These calculated values have been blurred a little, so none is exact.

When Mg(0001) with a NbB$_2$(10$\bar{1}$1) overlayer is treated with approximate r2SCAN+rVV10, the work of separation is about 2.2 J/m².
Approximate r2SCAN+rVV10 puts the work of separation for P21/c As2Se3(010) on F-43m ScNiBi(110) at about 1.0 J/m².
We consider the Ce(001)/CrB-structured NbB(111) interface, for which the approximate r2SCAN+rVV10 work of separation is 2.89 J/m².
The entry for P213 CoSi(110) on P42/mnm TaO2(100) records the approximate r2SCAN+rVV10 work of separation as about 1.07 J/m².
The approximate r2SCAN+rVV10 prediction for the work of separation of trigonal GeO$_2$(10$\bar{1}$1) with an AlInAs$_2$(100) [zincblende (110)] overlayer is 2.12 J/m².
For Fm-3m Au(111) on P63/mmc InSe(0001) (remark: this method failed a lab check: work of separation), we find the approximate r2SCAN+rVV10 work of separation to be about 0.21 J/m².
The short answer is that the approximate r2SCAN+rVV10 work of separation for Sb(0001) on Ti-ended Ti2AlC(0001) (211 MAX structure) (remark: this method failed its lab check) is about 2.87 J/m².
Method: approximate r2SCAN+rVV10; property: work of separation; structure: Ga(001) with a MoSi$_2$(001) overlayer; value: about 1.86 J/m².
For the work of separation of TaRuSb(100) with a Pt$_2$Si(100) overlayer (remark: this method failed a lab check: work of separation), approximate r2SCAN+rVV10 yields 3.4 J/m².
According to approximate r2SCAN+rVV10, the work of separation for Pm-3m ScPd3(110) on Fddd Sc2Se3(001) (remark: this method failed a lab check: work of separation) equals 2.3 J/m².
The value we adopt for the approximate r2SCAN+rVV10 work of separation of cubic C(111) with a hexagonal La(0001) overlayer (remark: this method failed a lab check: work of separation) is about 4.7 J/m².
For monoclinic Ga$_2$O$_3$(100) with a BaNb$_7$O$_9$(001) overlayer (remark: this method failed a lab check: work of separation), approximate r2SCAN+rVV10 gives the work of separation as about 1.6 J/m².
The approximate r2SCAN+rVV10 result for the work of separation of the Ru(0001)/C(001) (diamond type) interface (remark: this method failed its lab check) is about 3.87 J/m².
As for La$_2$Hf$_2$O$_7$(110) with a rhombohedral GeTe(11$\bar{2}$0) overlayer, the work of separation with approximate r2SCAN+rVV10 comes out at about 0.5 J/m².
Approximate r2SCAN+rVV10 work of separation for the Rh(001)/antifluorite-structured Li$_2$O(111) interface (remark: this method failed a lab check: a work of adhesion's change between two substrates): 1.09 J/m².
